Learned estimates of DFT results:

When Mgᵢ in SrMg₂MnSe₄ (space group No. 63) is calculated with ML-HSE (remark: further charges may be stable), the (+/0) thermodynamic transition level above the valence band edge is 2.5 eV.

We ran ML-HSE on Mn_Zn in ZnCO₃ (space group No. 167) (remark: further charges may be stable) and found that its (+/0) thermodynamic transition level above the valence band edge is 1.5 eV.

We ran ML-r2SCAN+rVV10 with HSE06 band edges on P_S in Sb₂AsS₂ (space group No. 12) (remark: further charges may be stable) and found that its (+/0) thermodynamic transition level above the valence band edge is 0.0 eV.

We ran ML-r2SCAN with HSE06 band edges on Va_H in LiMg₄W₂H₁₃ (space group No. 194) (remark: further charges may be stable) and found that its (+/0) thermodynamic transition level above the valence band edge is 2.0 eV.

When P_Na in Na₂ThP₂ (space group No. 164) is calculated with ML-r2SCAN with HSE06 band edges (remark: further charges may be stable), the (+/0) thermodynamic transition level above the valence band edge is 1.1 eV.

When As on P's site in Cu4SnP10 (space group R3m) is calculated with ML-r2SCAN with HSE06 band edges (remark: further charges may be stable), the (+/0) thermodynamic transition level above the valence band edge is 0.1 eV.

We ran ML-r2SCAN with HSE06 band edges on Nb on Sn's site in Sn2GeP4 (space group Pnma) (remark: further charges may be stable) and found that its (+/0) thermodynamic transition level above the valence band edge is 0.3 eV.

When N on S's site in CdS (space group F-43m) is calculated with ML-HSE (remark: further charges may be stable), the (+/0) thermodynamic transition level above the valence band edge is 0.4 eV.

When Cr_Sc in Au₃ScO₆ (space group No. 2) is calculated with ML-HSE (remark: further charges may be stable), the (+/0) thermodynamic transition level above the valence band edge is 0.3 eV.

When Te_Zn in ZnAl₂Te₄ (space group No. 141) is calculated with ML-HSE (remark: further charges may be stable), the (+/0) thermodynamic transition level above the valence band edge is 0.5 eV.

When Hᵢ in BiScO₄ (space group No. 65) is calculated with ML-HSE (remark: further charges may be stable), the (+/0) thermodynamic transition level above the valence band edge is 1.7 eV.

We ran ML-HSE on Si on Ga's site in Li4In3GaSe6S2 (space group C2) (remark: further charges may be stable) and found that its (+/0) thermodynamic transition level above the valence band edge is 2.6 eV.